Machine-learning estimates, not calculations

Q: What does surrogate r2SCAN+rVV10 give for R-3m PtCoO2(01-12) on Cmcm NbB(111)?
A: The ideal work of separation is 3.3 J/m2.

Q: What does surrogate r2SCAN+rVV10 give for cubic Pd16S7(110)/hexagonal Pd2Ge(11-21)?
A: The ideal work of separation is 2.6 J/m2.

Task: estimate the surrogate r2SCAN+rVV10 result for P63/mmc MoSe2(0001) on R-3c CaCO3(0001).
Answer: ideal work of separation 0.3 J/m2

Task: estimate the surrogate r2SCAN+rVV10 result for R-3m ScAlCO(01-12) on Fm-3m Tl2PtCl6(110).
Answer: ideal work of separation 1 J/m2

Q: What does surrogate r2SCAN+rVV10 give for cubic LuS(100)/bcc Na(100)?
A: The ideal work of separation is 0.4 J/m2.

Task: estimate the surrogate r2SCAN+rVV10 result for orthorhombic Cu2GeTe3(010)/TiO2(110) [P42/mnm] (remark: this method failed a lab check: work of separation).
Answer: ideal work of separation 0.2 J/m2

Q: What does surrogate r2SCAN+rVV10 give for an Ag(111) coating on MgSiN2(100) (remark: this method failed its lab check)?
A: The ideal work of separation is 1.3 J/m2.

Task: estimate the surrogate r2SCAN+rVV10 result for fcc Pb(110)/orthorhombic BaPbO3(121) (remark: this method failed a lab check: work of separation).
Answer: ideal work of separation 1.4 J/m2

Q: What does surrogate r2SCAN+rVV10 give for Fm-3m Rh(100) on I4/mmm Hf3Te2(001)?
A: The ideal work of separation is 1.8 J/m2.

Task: estimate the surrogate r2SCAN+rVV10 result for a Tl(0001) coating on PbWO4(001) (remark: this method failed a lab check: a work of adhesion's change between two substrates).
Answer: ideal work of separation 0.5 J/m2

Q: What does surrogate r2SCAN+rVV10 give for Pm-3m HfRu(100) on Fm-3m TbTe(100)?
A: The ideal work of separation is 2.4 J/m2.

Q: What does surrogate r2SCAN+rVV10 give for monoclinic SrGa4O7(100)/hexagonal MoS2(0001)?
A: The ideal work of separation is 0.3 J/m2.